Estimates for ideal, clean interfaces

{"formula": "tetragonal Nb5Se4 (100) on top of monoclinic Ta2Se3 (10-1)", "xc": "estimated r2SCAN+rVV10", "separation work [J m-2]": 0.61}
{"formula": "tetragonal TiGa3 (112) on top of CsCl-type TbZn (110)", "xc": "estimated r2SCAN+rVV10", "separation work [J m-2]": 2.48}
{"formula": "cubic YZn (110) on top of D03 LaMg3 (110)", "xc": "estimated r2SCAN+rVV10", "separation work [J m-2]": 1.83}
{"formula": "Fm-3m Ag(110) on P6322 Ni3N(0001)", "xc": "estimated r2SCAN+rVV10", "separation work [J m-2]": 2.7}
{"formula": "hexagonal AlN (11-20) on top of orthorhombic InGaN2 (010) [wurtzite (10-10)]", "xc": "estimated r2SCAN+rVV10", "separation work [J m-2]": 2.05}
{"formula": "Im-3m Mo(110) on Pm-3m HfIr3(100)", "xc": "estimated r2SCAN+rVV10", "separation work [J m-2]": 6.11}
{"formula": "Ru (0001)/Si-terminated W5Si3-structured W5Si3 (110)", "xc": "estimated r2SCAN+rVV10", "remark": "this method has passed no lab check, and failed one on pairs that react", "ideal work of separation (W_sep) [J m-2]": 4.44}
{"formula": "Ba (110)/rock salt-structured NaCl (001)", "xc": "estimated r2SCAN+rVV10", "remark": "this method failed a lab check: a work of adhesion's change between two substrates", "ideal work of separation (W_sep) [J m-2]": 0.27}
{"formula": "hexagonal YB2 (11-20) on top of orthorhombic YGe (001)", "xc": "estimated r2SCAN+rVV10", "separation work [J m-2]": 2.18}
{"formula": "P6/mmm MgB2(10-11) on Fm-3m Li2Te(111)", "xc": "estimated r2SCAN+rVV10", "remark": "this method failed a lab check: work of separation", "separation work [J m-2]": 0.56}
{"formula": "cubic LaPd3 (111) on top of tetragonal FeNi (101)", "xc": "estimated r2SCAN+rVV10", "separation work [J m-2]": 2.86}
{"formula": "tetragonal SnO2 (100) on top of rhombohedral KDyS2 (10-11)", "xc": "estimated r2SCAN+rVV10", "separation work [J m-2]": 0.7}
{"formula": "Na(110) on LiYF4(101) (scheelite structure)", "xc": "estimated r2SCAN+rVV10", "remark": "this method failed a lab check: a work of adhesion's change between two substrates", "ideal work of separation (W_sep) [J m-2]": 0.43}
{"formula": "R-3m RbLaSe2(11-20) on Fm-3m LiCl(100)", "xc": "estimated r2SCAN+rVV10", "separation work [J m-2]": 0.38}
{"formula": "Be (0001)/Ta-terminated ε-Fe2N-structured Ta2N (0001)", "xc": "estimated r2SCAN+rVV10", "remark": "this method has passed no lab check, and failed one on pairs that react", "ideal work of separation (W_sep) [J m-2]": 4.69}
{"formula": "tetragonal InGaSb2 (001) [zincblende (100)] on top of rhombohedral CuAlO2 (01-12)", "xc": "estimated r2SCAN+rVV10", "separation work [J m-2]": 0.46}
{"formula": "bcc Li (100) on top of tetragonal HfO2 (100)", "xc": "estimated r2SCAN+rVV10", "remark": "this method failed a lab check: work of separation", "separation work [J m-2]": 1.52}
{"formula": "monazite-type LaVO4 (010) on top of rhombohedral RbSmO2 (10-11)", "xc": "estimated r2SCAN+rVV10", "separation work [J m-2]": 1.06}
{"formula": "C-type Ho2O3 (110) on top of cubic Y2O3 (110)", "xc": "estimated r2SCAN+rVV10", "separation work [J m-2]": 3.02}
{"formula": "cubic Co2MnSi (110) on top of cubic FeS2 (100)", "xc": "estimated r2SCAN+rVV10", "remark": "this method failed a lab check: work of separation", "separation work [J m-2]": 2.05}
{"formula": "AgMg (110)/N-terminated ε-Fe2N-structured Ta2N (0001)", "xc": "estimated r2SCAN+rVV10", "remark": "this method has passed no lab check, and failed one on pairs that react", "ideal work of separation (W_sep) [J m-2]": 1.93}
{"formula": "orthorhombic Cu3Sn (001) on top of fcc Cu (100)", "xc": "estimated r2SCAN+rVV10", "separation work [J m-2]": 2.52}
{"formula": "monoclinic MgWO4 (110) on top of cubic Lu2Ti2O7 (100)", "xc": "estimated r2SCAN+rVV10", "separation work [J m-2]": 1.15}
{"formula": "Fm-3m Au(111) on P63/mmc Ti2AlN(0001)", "xc": "estimated r2SCAN+rVV10", "separation work [J m-2]": 4.78}